To the reader: each result here is what a machine-learned model estimates the named functional would give, not a calculation or measurement. Some random noise has been added.

The ML-estimated HSE06 prediction for the pairing energy for neutral pair from neutral constituents (isolated defects minus complex) of interstitial Mo next to interstitial Pt in monoclinic ZrO2 (P21/c) is about 0.1 eV.
Density functional theory with ML-estimated HSE06 puts the complex binding energy (sum of the two neutral formation energies minus that of the neutral pair) for antimony occupying one S site as a nearest neighbour of carbon substituting for S in single-layer WS2 at 1.67 eV.
The table lists the ML-estimated HSE06 association energy for neutral pair from neutral constituents (> 0 is attractive) for the S_O-Co_i associate in rutile TiO2 as about 0.9 eV.
Here the complex binding energy (sum of the two neutral formation energies minus that of the neutral pair) for an added ruthenium atom on top of the layer taken up by the S monovacancy in single-layer MoS2 is given by ML-estimated HSE06 as 2.79 eV.
What does ML-estimated HSE06 give for the binding energy of the complex (neutral defects, positive = bound) of a nearest-neighbor Zr$_{i}$–Ag$_{Hf}$ pair in o-hafnium dioxide (Pca2$_{1}$)? about 9.4 eV.
Turning to the Ni_i–B_i center in bixbyite In2O3 (Ia-3), the ML-estimated HSE06 pairing energy (energy released on pairing) for neutral pair from neutral constituents amounts to about -0.02 eV.
The ML-estimated HSE06 prediction for the binding energy for neutral defects (> 0 is attractive) of the complex formed by Ga-site Sr and Ga-site Sc in GaN is 0.2 eV.
Note on the F_O-H_i complex in α-quartz germanium dioxide: binding energy (positive if they attract) (between neutral defects) with ML-estimated HSE06 is about 0.6 eV.
The ML-estimated HSE06 functional places the association energy (> 0 is attractive) for neutral defects for a vacancy of Mo next to Se on S's site in 2H-MoS2 (P63/mmc) at 0.2 eV.
The ML-estimated HSE06 number for the binding energy (positive if they attract) (between neutral defects) of Sb on Zn's site next to interstitial Ti in zinc-blende ZnS (F-43m) is 2.8 eV.
Based on ML-estimated HSE06, the binding energy (neutral defects, energy cost of separating the pair) for As on Te's site next to S on Te's site in zinc-blende CdTe (F-43m) is estimated at 0.1 eV.
System: As on Al's site next to interstitial Mn in wurtzite AlN (P63mc); functional: ML-estimated HSE06; E_bind (neutral defects, positive = bound): 0.7 eV.
In ML-estimated HSE06, the binding energy (positive if they attract) (between neutral defects) associated with the zinc–selenium complex (Zn_i–Se_O) in C-type O3Sc2 is 0.8 eV.
The E_bind for neutral pair from neutral constituents (positive if bound) obtained with ML-estimated HSE06 for Co on Si's site next to Pt on Si's site in 4H-SiC (P63mc) is 1.34 eV.
In the ML-estimated HSE06 description of the Hf–H complex (HfAl–HAs) in zinc blende aluminum arsenide (F-43m, no. 216), the E_b (neutral pair from neutral constituents, positive = bound) is 1.8 eV.
Modelling the N_i-Si_O associate in rutile (TiO2) with ML-estimated HSE06, one finds that the pair binding energy (neutral pair from neutral constituents, energy cost of separating the pair) is 5.06 eV.
Going by ML-estimated HSE06, the association energy (> 0 is attractive) for neutral defects for the F-F pair (F_O–F_O) in ceria (CeO₂) should be about 0.5 eV.
